Estimated by a model fitted to DFT

monoclinic HfO2 [P21/c], one Na atom in an interstitial position and a single W atom replacing Hf side by side by surrogate HSE06 → reaction energy gain for W_Hf(-3) + Na_i(0) → W_Hf–Na_i(-3) 1.2 eV
diamond cubic Si [Fd-3m], K_i-Mn_i pair by ML-predicted HSE06 → binding energy of the +2 complex 0.01 eV
wurtzite GaN, Te on the N site beside substitutional Li on the Ga sublattice by estimated HSE06 → binding energy (attraction positive) for Li_Ga(+1) + Te_N(+2) → Li_Ga–Te_N(+3) 4.17 eV
α-SnO [P4/nmm], S_O-Te_O pair by estimated HSE06 → fixed-charge binding energy for S_O(0) + Te_O(0) → S_O–Te_O(0) 0.12 eV
crystalline InGaZnO4, with Ga and Zn ordered in rows, first-neighbour pair formed by substitutional Se on the O site and Y substituting for Zn by ML-predicted HSE06 → binding energy of the neutral pair -0.01 eV
β-Ga2O3, Hf_Ga-Mn_Ga pair by surrogate HSE06 → association energy for Hf_Ga(+1) + Mn_Ga(0) → Hf_Ga–Mn_Ga(+1) 0.13 eV
4H-SiC [P63mc], substitutional Y on the Si sublattice next to a H interstitial by surrogate HSE06 → binding energy of the neutral pair 3.46 eV
diamond (C), interstitial Na atom with S occupying one C site as its nearest neighbour by ML-HSE06 → complex binding energy for total charge 0 2.54 eV
β-Si3N4 [P63/m], Na interstitial immediately neighbouring Sc substituting for Si by ML-predicted HSE06 → association energy for Sc_Si(-1) + Na_i(+1) → Sc_Si–Na_i(0) 0.87 eV
α-Al2O3, complex of In at an Al site and an extra, interstitial Cl atom by ML-predicted HSE06 → neutral binding energy 0.32 eV
rutile TiO2 [P42/mnm], extra N atom between lattice sites paired with the Ag_Ti substitutional defect at nearest-neighbour distance by ML-predicted HSE06 → binding energy (positive if they attract) (Ag_Ti(0) + N_i(+4) → Ag_Ti–N_i(+4)) 0.45 eV
bixbyite In2O3 [Ia-3], Ca on the In sublattice adjacent to Li at an interstitial site by ML-HSE06 → binding energy (positive if they attract) (Ca_In(-1) + Li_i(+1) → Ca_In–Li_i(0)) 0.56 eV
hexagonal BN, Be_B substitutional defect adjacent to Cd on the B sublattice by surrogate HSE06 → pair binding energy (Be_B(0) + Cd_B(+1) → Be_B–Cd_B(+1)) 1.32 eV
monoclinic ZrO2, Ba replacing a Zr atom paired with a Cr_i interstitial by ML-predicted HSE06 → binding energy of the pair in charge state -1 0.79 eV
rutile GeO2, nearest-neighbor pair of a chromium atom at an interstitial site and selenium at an oxygen site by surrogate HSE06 → binding energy (Fermi level at mid-gap) 0.34 eV
bulk 2H-MoS2, single Cl interstitial next to Li on the Mo sublattice by ML-estimated HSE06 → binding energy (attraction positive) for Li_Mo(-2) + Cl_i(0) → Li_Mo–Cl_i(-2) 2.16 eV
wurtzite AlN, Ga on N's site next to interstitial N by ML-HSE06 → energy released by the reaction Ga_N(+3) + N_i(+1) → Ga_N–N_i(+4) 1.89 eV
α-quartz SiO2 [P3221], S on the O sublattice immediately neighbouring an interstitial N atom by ML-estimated HSE06 → binding energy for S_O(0) + N_i(-1) → S_O–N_i(-1) 0.39 eV
3C-GaP, Al replacing a Ga atom next to Cd in place of one Ga atom by estimated HSE06 → pair binding energy (Al_Ga(0) + Cd_Ga(-1) → Al_Ga–Cd_Ga(-1)) 0.04 eV
zinc-blende ZnS [F-43m], Ge-on-Zn substitution as a nearest neighbour of the C_i defect by ML-estimated HSE06 → binding energy (positive if they attract) (between neutral defects) 1.49 eV
HfZrO4 [Pc], W on Zr's site next to Y on Hf's site, an ordered alloy by ML-predicted HSE06 → association energy for W_Zr(-3) + Y_Hf(-1) → W_Zr–Y_Hf(-4) -0.25 eV